Neural-network predictions for possibly hypothetical materials.

ML-r2SCAN predicts that the point defect Vac_Fe^{×} in VFeB (space group Pmma) (in the iron-rich limit) has an E_f of 2.24 eV.
ML-r2SCAN predicts that a neutral S vacancy in Y4SeS5 (space group C2/m) (S-rich) has an E_f of 2.94 eV.
ML-r2SCAN predicts that a neutral Zr vacancy in Hf2Zr6Sc12O5 (space group Fd-3m) (Zr-rich) has an E_f of 1.95 eV.
ML-r2SCAN predicts that the point defect V_S^{×} in Y3S2 (space group R-3c) (in the sulfur-rich limit) has an E_f of 4.87 eV.